Learned estimates of DFT results for materials that may not exist:

When orthorhombic Sn2CdS3 [Fdd2, orthorhombic] is calculated with ML-DFT-r2SCAN, the electronic permittivity by r2SCAN is 11.3. We ran ML-r2SCAN+rVV10 on 1L-WSi2N4 contacted by rhenium (0001) and found that its unrelaxed work of separation is 0.48 J/m². When the (Cu_La + La_Cu) defect complex in rhombohedral La2CuGaO6 [R-3, rhombohedral] (charge: 0) is calculated with ML-r2SCAN+U, the energy to exchange two nearby atoms is 4.29 eV. We ran ML-r2SCAN+rVV10 on bilayer ScI3 (remark: this method failed a lab check) and found that its work of separation is 0.188 J/m². When amorphous 50.3WO3·42.8HfO2·7Al2O3 is calculated with ML-r2SCAN+rVV10 (remark: a learned potential made the glass), the formation energy is -2.84 eV/atom. We ran ML-r2SCAN+rVV10 on amorphous (Nb2O5)0.91(La2O3)0.09 (remark: a learned potential made the glass) and found that its density is 4.41 g/cm³. We ran ML-DFT-HSE06 on orthorhombic NaTiF5 [Immm, orthorhombic] and found that its predicted band gap is 6.26 eV. When Ti on Ba's site in Ba(IO3)2 [Pbcn] is calculated with ML-DFT-HSE06 (remark: further charges may be stable), the transition level above valence band (+1/0) is 2.79 eV.